Approximate values from a learned model for possibly hypothetical materials:

an ML model of the study of adsorption in HSE06+D4 (starting from r2SCAN's structures) gives the (102) surface plane of BiNaPbS3 (P2_1/m) an adsorption energy of CO by HSE06+D4 of -0.25 eV.
ML-r2SCAN+rVV10 predicts that AlCF9SeSn (P2_1/c) has a hole mass of 10.1 m_e.
ML-r2SCAN+rVV10 predicts that Al2Ga5In15S8Se34Zn9 (C2) has a bulk modulus of 40.2 GPa.
ML-r2SCAN+rVV10 predicts that CuGaS2 (110) with an AlGa3N4 (010) [wurtzite (11-20)] overlayer, coincidence cell 2 (remark: this method failed a lab check) has a work of separation of 1.13 J/m².
ML-DFT-PBEsol predicts that Al2C3Ni5 (R-3m) has a phonon-limited resistivity at 300 K of 33.8 μΩ cm.
ML-DFT (r2SCAN) gives Pb3Sc (Pm-3m) a shear modulus of 10.7 GPa.
ML-DFT (r2SCAN) predicts that Mg2Ag3Ga2 (Cmmm) has a bulk modulus of 72 GPa.
ML-r2SCAN and r2SCAN+rVV10 predicts that Ca2Er2Mg3Te8 (P-3m1) has a static dielectric constant of 12.1.
ML-r2SCAN+rVV10 with HSE06 band edges gives monolayer MoSSe (S side down) on Nb2CS2 (remark: this method failed a lab check) an electron barrier of 1.20 eV.
ML-r2SCAN+D3 gives germanium-tellurium-selenium glass (33 at.% Ge, 49 at.% Te and 18 at.% Se) (remark: a learned potential made the glass) a formation energy of 0.00 eV/atom.
an ML model of the study of adsorption in HSE06+D4 (starting from r2SCAN's structures) predicts that the (121) surface plane of AlScTe3 (Pnma) has an adsorption energy of F by HSE06+D4 of -0.87 eV.
ML-r2SCAN+rVV10 predicts that RbScO2 (0001) (R-3m) with a NiAs (10-11) overlayer (remark: this method failed a lab check) has a work of separation of 0.47 J/m².
ML-r2SCAN+rVV10 gives SiH2CClF (P-1) an estimated band gap of 5.79 eV.
ML-DFT (r2SCAN) gives LaMgPd5Sr2Zn10 (P4/mmm) an estimated band gap of 0.00 eV.
ML-hybrid DFT (HSE06) predicts that a vacancy on the Ag sublattice (VAg) in Ag2GeTe4Ti (I-42m) (remark: further charges may be stable) has a transition level above valence band (0/-1) of 0.05 eV.
ML-hybrid DFT (HSE06) gives interstitial Bi (Bi_i) in BiO4Ta (I4_1/a) (remark: further charges may be stable) a transition level above valence band (0/-1) of 3.46 eV.
an ML model of a dielectric-dependent hybrid with spin–orbit coupling gives the interface of YInO3 with KNb0.5Ta0.5O3 (substrate: La0.5Y0.5ScO3(001)) (remark: this method failed a lab check) an electron barrier from the first layer into the second of -1.63 eV.
ML-hybrid DFT (HSE06) gives Ba3Si2O5Br4 (P4212) an estimated band gap of 5.83 eV.
ML-r2SCAN+rVV10 with HSE06 band edges predicts that a film of AlGa3N4 (010) [wurtzite (11-20)] on cubic PbTiO3 (110) has a valence offset (film less substrate) of 0.59 eV.
ML-DFT (r2SCAN) predicts that Pt3Cr on amorphous ZrO2 (remark: a learned potential made the glass) has a unrelaxed work of separation of 2.10 J/m².
ML-hybrid DFT (HSE06) predicts that Gd incorporated on the Pb sublattice (GdPb) in PbS (Fm-3m) (remark: further charges may be stable; 4f levels left out) has a transition level above valence band (+1/0) of 0.78 eV.
ML-r2SCAN+rVV10 predicts that Mg3P2Se2Sn (P1) has a bulk modulus of 53 GPa.
ML-r2SCAN+rVV10 predicts that melt-quenched amorphous In0.49Te0.26Zn0.25O1.505 (remark: a learned potential made the glass) has a formation energy of -1.63 eV/atom.
ML-DFT (r2SCAN) predicts that Ge2LaPdSi (I-4m2) has a phonon-limited resistivity at 300 K of 35.2 μΩ cm.
ML-DFT (r2SCAN) gives Ag3Al4GaZn4 (P-42m) a shear modulus of 28.6 GPa.
ML-DFT (r2SCAN) gives the (011) surface plane of Ca2S4Sn (Fddd) (from the bulk band edges) an ionization energy of 5.73 eV.
ML-DFT (r2SCAN) predicts that the (111) surface of LaGaOSe2 (Pbcm) has an ionization energy of 5.45 eV.
ML-hybrid DFT (HSE06) predicts that I3RbTi (P-1) has an electronic permittivity of 3.72.
ML-r2SCAN with HSE06 band edges predicts that interstitial O (O_i) in Au2HfO5 (P-1) (growth conditions giving the lowest defect formation energy) (remark: further charges may be stable) has a formation energy with Fermi level in mid gap of 1.80 eV.
ML-HSE06 on a learned potential's paths predicts that Cl diffusion via vacancies in C12H15Cl2NO4 (P-1) (ion charge: 2, path: the easiest) has a migration barrier of 0.92 eV.
ML-r2SCAN+rVV10 predicts that Ru (0001) on NaF (001) (remark: this method failed a lab check) has a work of separation of 0.44 J/m².
ML-DFT (r2SCAN) gives the (101) surface plane of BC2CsO6 (I-42d) a surface energy of 0.26 J/m2.